Estimated by a model fitted to DFT

monoclinic Ti8Se3(001) covered by monoclinic Ni3Sn4(100) was studied in surrogate r²SCAN+rVV10, where its work of interfacial separation equals 2.8 J/m2.

trigonal PtSe2(0001) covered by tetragonal Nb4O5(100) was studied in surrogate r²SCAN+rVV10, where its work of interfacial separation equals 1.63 J/m2.

Pm-3m MgAu(100) on P63/mmc WS2(0001) was studied in surrogate r²SCAN+rVV10 (remark: this method failed a lab check: work of separation), where its work of interfacial separation equals 1.02 J/m2.

tetragonal CoSn2(110) covered by α-V3S(110) was studied in surrogate r²SCAN+rVV10, where its work of interfacial separation equals 2.19 J/m2.

fcc Au(110) covered by orthorhombic Cr3C2(001) was studied in surrogate r²SCAN+rVV10, where its work of interfacial separation equals 3.08 J/m2.

Within surrogate r²SCAN+rVV10, cubic SrS(100) covered by tetragonal TiGa3(001) (remark: this method failed a lab check: work of separation) is found to have a work of interfacial separation of 0.78 J/m2.

Within surrogate r²SCAN+rVV10, YTaO4(−111) covered by Pb(001) (remark: this method failed a lab check: a work of adhesion's change between two substrates) is found to have a work of separation (WoS) of 0.37 J/m2.

bcc Mo(100) covered by orthorhombic Fe3Al2Si4(001) was studied in surrogate r²SCAN+rVV10, where its work of interfacial separation equals 5.04 J/m2.

Within surrogate r²SCAN+rVV10, cubic Li2Se(111) covered by pyrochlore Lu2Sn2O7(110) is found to have a work of interfacial separation of 0.94 J/m2.

Within surrogate r²SCAN+rVV10, fcc Pt(111) covered by tetragonal Hf3Si2(110) is found to have a work of interfacial separation of 6.26 J/m2.

Fm-3m YH2(110) on Fm-3m ErSb(100) was studied in surrogate r²SCAN+rVV10, where its work of interfacial separation equals 1.34 J/m2.

Within surrogate r²SCAN+rVV10, cubic ScAuSn(110) covered by monoclinic Pt3Si(10-1) (remark: this method failed a lab check: work of separation) is found to have a work of interfacial separation of 2.97 J/m2.

tetragonal LiOH(001) covered by β-NaN3(01-12) was studied in surrogate r²SCAN+rVV10, where its work of interfacial separation equals 0.24 J/m2.

Im-3m Nb(111) on I4/mmm Pt2Si(100) was studied in surrogate r²SCAN+rVV10, where its work of interfacial separation equals 4.27 J/m2.

loellingite FeAs2(010) covered by orthorhombic RbO(011) was studied in surrogate r²SCAN+rVV10, where its work of interfacial separation equals 0.37 J/m2.

Within surrogate r²SCAN+rVV10, perovskite NdRhO3(100) covered by rhombohedral LaAlO3(11-20) is found to have a work of interfacial separation of 3.51 J/m2.

B2 VTc(111) covered by orthorhombic AuSn4(001) was studied in surrogate r²SCAN+rVV10, where its work of interfacial separation equals 3.32 J/m2.

Within surrogate r²SCAN+rVV10, P-3m1 CaMg2N2(0001) on P63mc GaN(0001)B is found to have a work of interfacial separation of 2.49 J/m2.

monoclinic In2Ge2O7(110) covered by hexagonal Be(0001) was studied in surrogate r²SCAN+rVV10 (remark: this method failed a lab check: work of separation), where its work of interfacial separation equals 1.86 J/m2.

Within surrogate r²SCAN+rVV10, P-6m2 LiPd(0001) on P63/mmc Mg(10-11) is found to have a work of interfacial separation of 2.88 J/m2.

rock-salt TbN(100) covered by cubic Ge(111) was studied in surrogate r²SCAN+rVV10, where its work of interfacial separation equals 1.33 J/m2.

Within surrogate r²SCAN+rVV10, CsCl-type ThTe(110) covered by hexagonal PtSb(10-11) is found to have a work of interfacial separation of 2.43 J/m2.

tetragonal Ta2Se(001) covered by tetragonal CrO2(110) was studied in surrogate r²SCAN+rVV10, where its work of interfacial separation equals 0.86 J/m2.

Within surrogate r²SCAN+rVV10, trigonal SnSe2(0001) covered by hexagonal CuScO2(10-10) is found to have a work of interfacial separation of 0.4 J/m2.

Si2N2O(110) covered by Cu(001) was studied in surrogate r²SCAN+rVV10 (remark: this method failed its lab check), where its work of separation (WoS) equals 1.71 J/m2.

Fd-3m TiW(110) [bcc (110)] on P6/mmm YCo5(0001) was studied in surrogate r²SCAN+rVV10, where its work of interfacial separation equals 4.83 J/m2.

Within surrogate r²SCAN+rVV10, hexagonal YGa2(0001) covered by monoclinic Pt3Si(110) is found to have a work of interfacial separation of 3.87 J/m2.

Within surrogate r²SCAN+rVV10, SiO2(110) (I-42d) covered by δ-Ni2Si(001) (remark: this method failed a lab check: work of separation) is found to have a work of interfacial separation of 1.79 J/m2.

hexagonal Ho(0001) covered by hexagonal Tc(10-11) was studied in surrogate r²SCAN+rVV10, where its work of interfacial separation equals 4.04 J/m2.

Within surrogate r²SCAN+rVV10, cubic La(100) covered by rhombohedral Bi(01-12) is found to have a work of interfacial separation of 2.29 J/m2.

cubic ZnS(110) covered by tetragonal Nb5Te4(110) was studied in surrogate r²SCAN+rVV10 (remark: this method failed a lab check: work of separation), where its work of interfacial separation equals 0.42 J/m2.

orthorhombic MgB7(010) covered by cubic ScPt(110) was studied in surrogate r²SCAN+rVV10 (remark: this method failed a lab check: work of separation), where its work of interfacial separation equals 2.77 J/m2.